These calculated values have been blurred a little, so none is exact.

In the approximate hybrid DFT (HSE06) description of F as an interstitial at the interface of Al0.25Ga0.75N on GaN(0001) (2.85×10¹⁴ per cm²), the interfacial interstitial energy relative to the main interface site is 0.0 eV.
Based on approximate DFT (r2SCAN), the site energy when replacing arsenic in the second atomic layer of GaAs, with the main interface site taken as zero for carbon occupying the arsenic site at the boundary between the In0.25Ga0.75As layer and the underlying GaAs(001) (1.56×10¹⁴/cm²) is estimated at 0.09 eV.
Applied to substitutional Si on the Ge site at the GaAs/Ge(110) interface (1.46×10¹⁴/cm²), approximate hybrid DFT (HSE06) gives the relative energy when substituting for Ge in the first Ge atomic layer (main interface site = 0) as about -0.02 eV.
We consider tin incorporated on aluminum, gallium or indium sites at the interface between In0.5Al0.5P and the In0.5Ga0.5P(001) substrate (1.55×10¹⁴/cm²), for which the approximate DFT (r2SCAN) energy change on moving the impurity from the main interface site to the In site in the bulk of In0.5Al0.5P is about 0.1 eV.
Approximate DFT (r2SCAN) energy change on moving the impurity from the main interface site to the Si site in the bulk of Si0.75Ge0.25 for the Si0.75Ge0.25/Si(110) heterostructure with an interfacial Ge or Si atom replaced by Tl (1.19×10¹⁴/cm²) (remark: the alloy is an ordered stand-in): about -0.01 eV.
The approximate DFT (r2SCAN) E_rel (substitutional, Si atomic layer 2, main interface site = 0) for substitutional Mg on Ge or Si sites at the Ge/Si(111) interface (1.95×10¹⁴/cm²) is about 0.9 eV.
For Bi in place of N at the interface of AlN on GaN(0001) (2.85×10¹⁴ per cm²), the approximate hybrid DFT (HSE06) relative energy E_rel at the nitrogen site in the 4th atomic plane of GaN (main interface site as reference) is -0.04 eV.
The E(interstitial in Al0.5Ga0.5As bulk) − E(main interface site) obtained with approximate DFT (r2SCAN) for an interstitial chlorine atom at the interface of Al0.5Ga0.5As grown on (001)-oriented GaAs (1.56×10¹⁴/cm²) is 0.06 eV.
With the approximate DFT (r2SCAN) functional, the energy change on moving the impurity from the main interface site to the Si site in the bulk of Si0.5Ge0.5 for substitutional Ga on Ge or Si sites at the Si0.5Ge0.5/Ge(001) interface (1.55×10¹⁴/cm²) (remark: the alloy is an ordered stand-in) works out to about 0.2 eV.
As for substitutional Zn on Ge or Si sites at the Si0.5Ge0.5/Ge(001) interface (1.55×10¹⁴/cm²) (remark: the alloy is an ordered stand-in), the relative energy when substituting for Ge in the first Ge atomic layer (main interface site = 0) with approximate DFT (r2SCAN) comes out at about 0.16 eV.
